# ML estimates for known or invented materials (not simulated directly)

Crystal	Space group	System	Theory	Remark	Result
ZnAl2SnN4	P-42m	-	ML-HSE06	-	estimated band gap 2.79 eV
ordered Mg0.5Zn0.5S	Cmcm	Mg-on-Zn antisite defect (Mg_Zn), in the growth that favours it most	ML-r2SCAN+rVV10 with HSE06 band edges	further charges may be stable	formation energy with Fermi level in mid gap 0.04 eV
Zn3MoO6	P3	-	ML-r²SCAN	-	estimated band gap 2.21 eV
AgScO2(0001)/MgTa2O6(100) junction	-	-	ML-r2SCAN+rVV10 with HSE06 band edges	-	valence offset (film less substrate) 3.45 eV